Estimates for ideal, clean interfaces

We ran estimated r2SCAN+rVV10 on Pm-3m Mg3NF3(100) on F-43m VFeSb(110) and found that its work per unit area to separate the interface into two free surfaces is 1.09 J m-2.

When YRh2(100) (Fd-3m) covered by Ti(0001) (P63/mmc) is calculated with estimated r2SCAN+rVV10, the work per unit area to separate the interface into two free surfaces is 4.43 J m-2.